Estimates from a network trained on simulations for real and hypothetical materials (not calculations).

formula, symmetry, system, functional, remark, result
Zn3O(SO4)2, P21/m, "interstitial H, in the growth that favours it most", ML-r2SCAN with HSE06 band edges, further charges may be stable, formation energy with the Fermi level at midgap 0.94 eV
HfPd₃/c-BN (110) Schottky junction, -, -, ML-r2SCAN, -, interfacial energy γ 3.90 J m-2
InGa₂N₃, Cmc2₁, Hᵢ center, ML-DD-RSH-CAM, further charges may be stable, (1+/0) defect level above the top of the valence band 2.41 eV
Sr₇B₂, C2/m, -, ML-r2SCAN, -, formation energy per atom -0.01 eV/atom
CuInW₂O₈, C2/c, Th_O center, ML-r2SCAN with HSE06 band edges, further charges may be stable, (0/1-) defect level above the top of the valence band 0.95 eV
melt-quenched amorphous hafnium lanthanum yttrium aluminum oxide (Hf₀.₆₉La₀.₁₄Y₀.₁₂Al₀.₀₅O₁.₈₄₅), -, -, ML-r2SCAN with HSE06's shift, a learned potential made the glass; this method failed a lab check, predicted E_Tauc 5.54 eV
Bi₆CrO₈(SO₄)₂, C2, -, ML-HSE06, -, predicted band gap Eg 2.77 eV
Rb2Ti11Se7O16, P213, -, ML-r2SCAN, -, "isotopically pure average lattice thermal conductivity at 300 K (r2SCAN, BTE) 1.89 W m⁻¹ K⁻¹"
KSiON, Pca2₁, -, ML-r2SCAN, -, modulus of elasticity in shear 56 GPa
BaYAgS3, I4/mmm, -, ML-r2SCAN+rVV10, -, effective mass of a hole (m*h) 0.83 m0
rocksaline MgWN₂, -, S_N center, ML-r2SCAN with HSE06 band edges, further charges may be stable, (0/1-) defect level above the top of the valence band 1.45 eV
Sr13Al14, C2/m, -, ML-r2SCAN, -, plasma frequency 1.62 eV
C₆H₅AgN₂O₂S, P2₁/c, -, ML-HSE06, -, predicted band gap Eg 3.54 eV
SnSbO₂F, Cmcm, V_F center, ML-DD-RSH-CAM, further charges may be stable, (1+/0) defect level above the top of the valence band 2.74 eV
Ta host with Os solute at T = 500 K, -, -, ML-r2SCAN, -, grain boundary segregation free energy -0.39 eV
Ta4Ag2AuRh, R-3m, -, ML-r2SCAN, -, plasma frequency 4.39 eV